Compound & Space group & Functional & Compression modulus [GPa] \\
\hline
Sc5Bi4S & R3 & ML-r²SCAN & 64 \\
Gd$_6$Al$_6$Sn$_{36}$Sb$_{11}$ & P-3m1, No. 164 & ML-r²SCAN & 47.6 \\
BaSbSe2F & P-1 & ML-r2SCAN+rVV10 & 27.6 \\
Ti2Ni2TeSe & Cm & ML-r²SCAN & 115 \\